crystal; symmetry; method; localized surface plasmon resonance quality factor −ε1/ε2 at 633 nm
CaDyTe₂; P4/mmm; ML-r2SCAN; 0.0